Estimates from a network trained on simulations for possibly hypothetical materials (not calculations)

ML-r2SCAN meta-GGA run on Zr6Ta12Cd4Cu2PdPt2 (Cmmm) finished: transverse elastic wave velocity v_t = 2.15 km s⁻¹
ML-r2SCAN meta-GGA run on La6IrZn5 (#71) finished: transverse elastic wave velocity v_t = 1.75 km s⁻¹
ML-r2SCAN+U run on Ba2MgMnS3O3 (P-42m) finished: transverse elastic wave velocity v_t = 2.68 km s⁻¹
ML-r2SCAN+rVV10 run on Sr5YTe6 (#12) finished: transverse elastic wave velocity v_t = 2.25 km s⁻¹
ML-r2SCAN meta-GGA run on HfInPd4Mg2 (P4/mmm) finished: transverse elastic wave velocity v_t = 2.09 km s⁻¹
ML-r2SCAN meta-GGA run on Sr2GaFe (#38) finished: transverse elastic wave velocity v_t = 1.97 km s⁻¹
ML-r2SCAN meta-GGA run on HfMoSb (#139) finished: transverse elastic wave velocity v_t = 2.22 km s⁻¹
ML-r2SCAN meta-GGA run on Zr4Ca2Mg5 (#10) finished: transverse elastic wave velocity v_t = 2.72 km s⁻¹
ML-r2SCAN meta-GGA run on La2NiCd (#160) finished: transverse elastic wave velocity v_t = 1.36 km s⁻¹
ML-r2SCAN meta-GGA run on Y2Co2Ge2Mo (#42) finished: transverse elastic wave velocity v_t = 2.91 km s⁻¹
ML-r2SCAN meta-GGA run on Ba6NiPt2Cu (R3) finished: transverse elastic wave velocity v_t = 1.27 km s⁻¹
ML-r2SCAN+rVV10 run on CsGdS2 (#166) finished: transverse elastic wave velocity v_t = 2.35 km s⁻¹